Approximate values from a learned model for known or invented materials (not simulated directly)

Fe4MoWO12 (P1)
functional: ML-r2SCAN, with HSE06's ε∞
static relative permittivity: 18.1